Estimated by a model fitted to DFT

formula  functional  remark  work of separation [J/m²]
P4/mmm TiAlN2(001) [rock salt (100)] on Pnma Ru4Si3(001)  ML-r2SCAN+rVV10  -  2.9
Cmcm Pd3Te2(110)/I4/mmm In(101) interface  ML-r2SCAN+rVV10  -  1.7
Pm-3m TiRu(111) on Pm-3m YPt3(111)  ML-r2SCAN+rVV10  -  3.8
Fm-3m Cu(100) on F-43m GaN(100)  ML-r2SCAN+rVV10  this method failed a lab check: work of separation  3.4
R-3c LaCuO3(01-12)/I4/mmm Sr4As2O(001) interface  ML-r2SCAN+rVV10  this method failed a lab check: work of separation  2.2
Cmcm CrB(111)/Pm-3m MgAg(100) interface  ML-r2SCAN+rVV10  -  2.6
Fm-3m PbF2(110)/I-42d CdSnAs2(100) interface  ML-r2SCAN+rVV10  -  0.2
P-6m2 NbN(10-10)/I-4 ZnIn2Se4(001) interface  ML-r2SCAN+rVV10  this method failed a lab check: work of separation  0.6